Rough figures, taken from calculations and perturbed at random

| formula | symmetry | case | theory | remark | result |
|---|---|---|---|---|---|
| SrTiO3 | I4/mcm | Be migration by the interstitial mechanism, tetragonal, charge +2 | approximate HSE06 | - | migration barrier for 3D percolation 1.12 eV |
| InGaZnO4 | P2/m | W migration by the interstitial mechanism, ordered crystalline, charge +4 | approximate r2SCAN | In r2SCAN a form with the displaced host atom further from the guest, or the host further rearranged, lies up to 0.8 eV below the lowest compact form | barrier to migration in the [0 1 0] direction 1.18 eV |
| bulk 2H-Se$_2$W | - | $\mathrm{N_{i}}$ migration, neutral, unpaired electrons: 1 | approximate HSE06 | - | migration energy barrier E$_m$ parallel to the (0 0 1) plane 2.39 eV |
| zinc-blende CdTe | - | $\mathrm{Cl_{i}}$ migration, -1 charge state | approximate r2SCAN | - | migration barrier for 3D percolation 0.9 eV |
| ZnS | F-43m | Ta migration by the interstitial mechanism, zinc-blende, charge +4, unpaired electrons: 1 | approximate r2SCAN | In r2SCAN a form with the displaced host atom further from the guest, or the host further rearranged, lies up to 0.2 eV below the lowest compact form | migration barrier for 3D percolation 1.29 eV |
| fcc Ag | - | $\mathrm{C_{i}}$ migration | approximate r2SCAN | - | migration barrier for 3D percolation 1.01 eV |
| C | Fd-3m | N migration by the interstitial mechanism, diamond-cubic, charge 0, unpaired electrons: 1 | approximate r2SCAN | - | migration barrier for 3D percolation 2.34 eV |
| zircon-type O$_4$SiZr | - | $\mathrm{Mn_{i}}$ migration, +3 charge state, unpaired electrons: 4 | approximate HSE06 | - | barrier to migration in the [0 0 1] direction 0.69 eV |
| monoclinic O$_2$Zr | - | interstitial vanadium diffusion, +2 charge state, unpaired electrons: 3 | approximate r2SCAN | - | barrier to migration in the [1 0 1] direction 2.5 eV |
| zinc-blende TeZn | - | $\mathrm{As_{i}}$ migration, +1 charge state | approximate r2SCAN | - | migration barrier for 3D percolation 1.05 eV |
| zinc-blende AsB | - | $\mathrm{Zn_{i}}$ migration, +2 charge state | approximate r2SCAN | - | migration barrier for 3D percolation 1.08 eV |
| rutile O$_2$Sn | - | $\mathrm{Pd_{i}}$ migration, +2 charge state | approximate r2SCAN | - | barrier to migration in the [0 0 1] direction 0.91 eV |
| ordered zinc-blende In$_{0.5}$Ga$_{0.5}$As | - | $\mathrm{Al_{i}}$ migration, +3 charge state | approximate r2SCAN | - | migration energy barrier E$_m$ parallel to the (0 0 1) plane 0.73 eV |
| β-N$_4$Si$_3$ | - | $\mathrm{Ta_{i}}$ migration, +2 charge state, unpaired electrons: 3 | approximate r2SCAN | - | barrier to migration in the [0 0 1] direction 2.09 eV |
| polar orthorhombic HfO$_2$ | - | interstitial vanadium diffusion, +5 charge state | approximate r2SCAN | - | barrier to migration in the [0 0 1] direction 1.85 eV |
| fluorite-type CaF$_2$ | - | $\mathrm{In_{i}}$ migration, +3 charge state | approximate HSE06 | r2SCAN's barrier changed by -0.52 eV from the smaller supercell to the larger, so it may not be converged in the cell's size; In r2SCAN a form with the displaced host atom further from the guest, or the host further rearranged, lies up to 0.4 eV below the lowest compact form; The lowest form's or the saddle's largest moves, in the smaller cell and then in HSE06, add up to over 0.8 Å, so HSE06's value is less sure | migration barrier for 3D percolation 1.72 eV |
| GeO2 | P3121 | N migration by the interstitial mechanism, α-quartz, charge -1 | approximate r2SCAN | - | migration barrier for 3D percolation 1.5 eV |
| zinc-blende BN | - | $\mathrm{Al_{i}}$ migration, +3 charge state | approximate r2SCAN | - | migration barrier for 3D percolation 2.19 eV |
| zinc-blende GaSb | - | $\mathrm{Li_{i}}$ migration, +1 charge state | approximate r2SCAN | - | migration barrier for 3D percolation 0.66 eV |
| wurtzite BeO | - | $\mathrm{Ru_{i}}$ migration, +1 charge state, unpaired electrons: 1 | approximate r2SCAN | - | migration energy barrier E$_m$ parallel to the (0 0 1) plane 1.11 eV |
| zircon-type HfO$_4$Si | - | $\mathrm{Pd_{i}}$ migration, +2 charge state | approximate r2SCAN | - | barrier to migration in the [0 0 1] direction 1.03 eV |
| AlN | P63mc | Sn migration by the interstitial mechanism, wurtzite, charge +4 | approximate HSE06 | r2SCAN's barrier changed by -0.40 eV from the smaller supercell to the larger, so it may not be converged in the cell's size; In r2SCAN a form with the displaced host atom further from the guest, or the host further rearranged, lies up to 0.5 eV below the lowest compact form | migration energy barrier E$_m$ parallel to the (0 0 1) plane 2.94 eV |
| zinc-blende SeZn | - | vacancy-mediated In diffusion on the Zn sublattice, -1 charge state | approximate r2SCAN | - | migration barrier for 3D percolation 1.4 eV |
| ordered zinc-blende Si$_{0.5}$Ge$_{0.5}$ | - | $\mathrm{Fe_{i}}$ migration, +1 charge state, unpaired electrons: 3 | approximate r2SCAN | The search reached its limit of time before it had tried every likely hop, so a lower path is likelier than usual | migration barrier for 3D percolation 1.04 eV |
| hexagonal La$_2$O$_3$ | - | vacancy-mediated S diffusion on the O sublattice, +2 charge state | approximate r2SCAN | - | migration energy barrier E$_m$ parallel to the (0 0 1) plane 1.81 eV |
| garnet Al$_5$O$_{12}$Y$_3$ | - | vacancy-mediated N diffusion on the O sublattice, -1 charge state | approximate r2SCAN | At the highest saddle the closed shell isn't the lowest electronic state | barrier to migration in the [1 -1 -1] direction 3.16 eV |
| bixbyite O$_3$Sc$_2$ | - | $\mathrm{Ni_{i}}$ migration, neutral | approximate HSE06 | - | migration barrier for 3D percolation 0.83 eV |
| Al2O3 | C2/m | Ni migration by the interstitial mechanism, θ-phase, charge +2, unpaired electrons: 2 | approximate HSE06 | - | barrier to migration in the [0 1 0] direction 0.47 eV |
| bulk 2H-S$_2$W | - | $\mathrm{Ca_{i}}$ migration, +2 charge state | approximate r2SCAN | r2SCAN's barrier changed by -0.29 eV from the smaller supercell to the larger, so it may not be converged in the cell's size | migration energy barrier E$_m$ parallel to the (0 0 1) plane 1.58 eV |
| SiC | P63mc | Hf migration by the interstitial mechanism, 4H, charge +4 | approximate r2SCAN | - | migration energy barrier E$_m$ parallel to the (0 0 1) plane 2 eV |
| LaAlO3 | R-3c | W migration by the interstitial mechanism, rhombohedral, charge +2, unpaired electrons: 2 | approximate r2SCAN | If the spin changes on the way, to 0 unpaired electrons, the barrier in r2SCAN could be as low as 1.05 eV, or lower if opposite spins part; If the spin changes on the way, to 0 unpaired electrons, the barrier in HSE06 could be as low as 1.02 eV, or lower if opposite spins part | barrier to migration in the [1 2 -1] direction 1.3 eV |
| LiTaO3 | R3c | Ru migration by the interstitial mechanism, rhombohedral, charge +2 | approximate r2SCAN | - | migration barrier for 3D percolation 3.32 eV |